Estimates, from a fitted model

For each compound: ML-estimated Debye temperature θ_D [K]; ML-estimated modulus of compression [GPa]; ML-estimated enthalpy of formation ΔH_f [eV/atom]
Ba2 Bi2 Yb1: 141, 31, -1.09
HfAsO4F: 382, 80, -2.72
Ba2 Pd1 Si1: 160, 35, -0.61
B2 Ge1 W5: 404, 320, -0.20
Sr2Al7.52Au1.48: 351, 72, -0.42
LuNi0.6596Sn0.0204Si3.13: 470, 120, -0.55
B2 Cs1: 280, 36, 0.08
LuInPt: 200, 120, -0.99
Na3Si5Pt9: 268, 160, -0.65
Ge1 Ti1: 473, 130, -0.68
Co0.9Ni0.1N0.87: 465, 200, 0.02
Pd2 Y1: 268, 130, -0.85
Eu1 In8 Mn4: 233, 60, -0.17
C1 Sb3 Ti5: 342, 120, -0.74
ScRh2As2: 311, 150, -0.86
Ba1 Cd3 Cu2 Sb4: 204, 49, -0.32
Al2 O18 Ti6 Zn3: 566, 160, -3.00
Cd1 Er1 P1: 279, 76, -0.95
O4 Si1 Ti1: 727, 170, -3.20
ZnS0.1O0.9: 410, 130, -1.73
Cr6 Lu1 Sn6: 332, 90, -0.11
Hf3Sb2: 220, 110, -0.67
CeMnSb3P2Rh3: 287, 120, -0.74
V0.87Nb0.13: 353, 160, -0.05